Rough figures, taken from calculations and perturbed at random

Compound  Symmetry  Case  Theory  Transition level for +3/+2 relative to the VBM [eV]
HfO2  Pca21  substitutional C on the O sublattice  approximate HSE06  3.03